Estimated by a model fitted to DFT

{"formula": "HfZrO4", "sg": "Pc", "case": "single Cr interstitial as a nearest neighbour of O at an interstitial site, an ordered alloy", "xc": "ML-estimated HSE06", "remark": "shallow levels aren't counted", "distance of the +1/0 level below the conduction band [eV]": 2.96}